Estimates for ideal, clean interfaces

ML-r2SCAN+rVV10 run on film of Pnma YScO3(110) on R-3c Fe2O3(01-12) finished: work of separation = 2.05 J/m²
ML-r2SCAN+rVV10 run on film of Fddd TiSi2(111) on P6/mmm LaCu2(10-10) finished: work of separation = 2.7 J/m²
ML-r2SCAN+rVV10 run on film of Fm-3m Cs2PbCl6(100) on F-43m ZnS(110) finished: work of separation = 0.18 J/m²
ML-r2SCAN+rVV10 run on film of Fd-3m LiGa(110) on P63/mmc PtSn(10-11) finished: work of separation = 2.22 J/m²
ML-r2SCAN+rVV10 run on TiN(110) (rock salt type) covered by Au(001) (remark: this method has passed no lab check, and failed one on pairs that react) finished: work of separation = 2.32 J/m²
ML-r2SCAN+rVV10 run on film of Pbcn BiVO4(010) on Pm-3m LaAlO3(110) finished: work of separation = 1.59 J/m²
ML-r2SCAN+rVV10 run on film of Fm-3m Cu(100) on Pm-3m SrHg(100) finished: work of separation = 2.08 J/m²
ML-r2SCAN+rVV10 run on film of Fm-3m Ir2P(110) on Pm-3m BaMoO3(110) finished: work of separation = 2.02 J/m²
ML-r2SCAN+rVV10 run on film of Cmcm BaZnOS(010) on Pm-3m PbTiO3(100) finished: work of separation = 0.63 J/m²
ML-r2SCAN+rVV10 run on film of Pnma GeS(001) on Pnnm RuSb2(110) finished: work of separation = 0.46 J/m²
ML-r2SCAN+rVV10 run on film of Pm-3m Ti3AlC(100) on Fm-3m PaAs(100) finished: work of separation = 3.72 J/m²
ML-r2SCAN+rVV10 run on TaN(10−10) (tungsten carbide structure) covered by Pd(001) (remark: this method has passed no lab check, and failed one on pairs that react) finished: work of separation = 2.45 J/m²
ML-r2SCAN+rVV10 run on film of I4/mcm Hf2Ge(112) on Pn-3m Cu2O(111) (remark: this method failed a lab check: work of separation) finished: work of separation = 3.27 J/m²
ML-r2SCAN+rVV10 run on Pm-3m HoRh(110) on I41/a ZrGeO4(001) (remark: this method failed a lab check: work of separation) finished: work of separation = 2.37 J/m²
ML-r2SCAN+rVV10 run on film of Im-3m Nb(100) on P63/mmc Ru(10-11) finished: work of separation = 5.2 J/m²
ML-r2SCAN+rVV10 run on film of I41md NbAs(101) on Fm-3m Ag(111) finished: work of separation = 1.87 J/m²
ML-r2SCAN+rVV10 run on film of P63/mmc PtSb(10-10) on R-3m Ca2PI(0001) (remark: this method failed a lab check: work of separation) finished: work of separation = 0.2 J/m²
ML-r2SCAN+rVV10 run on film of P63/mmc Ti(10-10) on Fm-3m Co2FeAl(100) finished: work of separation = 5.52 J/m²
ML-r2SCAN+rVV10 run on LaB6(111) (calcium hexaboride type) covered by AgMg(110) (remark: this method has passed no lab check, and failed one on pairs that react) finished: work of separation = 1.54 J/m²
ML-r2SCAN+rVV10 run on film of Fm-3m YSe(100) on P-3m1 Ag2F(01-11) finished: work of separation = 2.21 J/m²
ML-r2SCAN+rVV10 run on film of Pm-3m TiRu(111) on P213 RhSi(111) finished: work of separation = 4.77 J/m²
ML-r2SCAN+rVV10 run on I4/mmm Hf3Te2(001) on Cmcm ZrSi2(021) finished: work of separation = 0.46 J/m²
ML-r2SCAN+rVV10 run on film of Pm-3m CoGa(110) on Pm-3m SrTiO3(100) (remark: this method failed a lab check: work of separation) finished: work of separation = 1.19 J/m²
ML-r2SCAN+rVV10 run on film of P63/mmc Hf(10-10) on Fm-3m NaF(100) (remark: this method failed a lab check: work of separation) finished: work of separation = 1.18 J/m²